Surrogate-model predictions

We ran ML-estimated HSE06 on beryllium replacing a gallium atom paired with interstitial chlorine in wurtzite GaN and found that its binding energy evaluated at the valence band's top is 1.46 eV.
When I migration by the vacancy mechanism in AlAs (space group F-43m) (zinc-blende, on As's site, paired with a vacancy of As, charge +3) is calculated with ML-r2SCAN, the long-range migration barrier is 2.65 eV.
When a rhenium atom occupying a zirconium site paired with a K_i interstitial in monoclinic ZrO2 (space group P21/c) is calculated with ML-predicted HSE06, the association energy for Re_Zr(+3) + K_i(+1) → Re_Zr–K_i(+4) is -0.24 eV.
When Sn on interstitial sites in the +2 charge state in CaF2 (space group Fm-3m) (fluorite-type) is calculated with surrogate r2SCAN, the migration barrier is 1.75 eV.
When a complex of Y in place of one Zn atom and a Zr_Zn substitution in wurtzite ZnO is calculated with ML-predicted HSE06, the pair binding energy (Y_Zn(+1) + Zr_Zn(+2) + e⁻ → Y_Zn–Zr_Zn(+2)) is -0.53 eV.
We ran ML-estimated HSE06 on the -2 state of interstitial Ar atoms in Si2N2O (orthorhombic) and found that its hopping barrier for long-range diffusion is 1.14 eV.
When Cu on Si's site next to Hf on Si's site in α-quartz SiO2 is calculated with ML-estimated HSE06, the binding energy (attraction positive) for Cu_Si(+1) + Hf_Si(0) → Cu_Si–Hf_Si(+1) is 0.65 eV.
We ran surrogate HSE06 on a complex of iron in place of one aluminum atom and interstitial iron in alpha-Al2O3 (space group R-3c) (remark: shallow levels aren't counted) and found that its +3/+2 level, VBM-referenced is 1.43 eV.
We ran ML-predicted HSE06 on a nearest-neighbor pair of substitutional Cd on the Ga sublattice and substitutional B on the Ga sublattice in zinc-blende GaP and found that its binding energy in the neutral charge state is 0.13 eV.
When the Cl_S-Na_i complex in molybdenite (MoS2) (space group P63/mmc) is calculated with ML-predicted HSE06, the binding energy (positive if they attract) (between neutral defects) is 0.08 eV.
When Mg on Sn's site next to interstitial F in rutile SnO2 is calculated with surrogate HSE06 (remark: shallow levels aren't counted), the location of ε(-2/-3) above the valence band edge is 2.27 eV.
When the nearest-neighbour configuration of one Co atom in an interstitial position and the O interstitial in silicon is calculated with surrogate HSE06, the binding energy for Co_i(+1) + O_i(0) → Co_i–O_i(+1) is 0.41 eV.
When the Na_Ga-O_As complex in zinc-blende GaAs (space group F-43m) is calculated with surrogate HSE06 (remark: shallow levels aren't counted), the location of ε(0/-1) above the valence band edge is 0.08 eV.
We ran ML-HSE06 on potassium substituting for zirconium paired with lanthanum at a zirconium site in Hf0.5Zr0.5O2 in hafnia's polar orthorhombic form, with Hf and Zr in alternate (001) planes and found that its reaction energy gain for K_Zr(+1) + La_Zr(-1) → K_Zr–La_Zr(0) is 0.29 eV.
We ran ML-predicted HSE06 on a nearest-neighbor pair of boron at a magnesium site and arsenic substituting for oxygen in MgO (space group Fm-3m) (remark: shallow levels aren't counted) and found that its (+2/+1) level measured from the valence band maximum is 1.99 eV.
We ran ML-estimated HSE06 on one Sc atom in place of a host B atom paired with B occupying one N site at nearest-neighbour distance in bulk hexagonal BN and found that its defect-pair binding energy for B_N(+1) + Sc_B(+1) → B_N–Sc_B(+2) is 2.78 eV.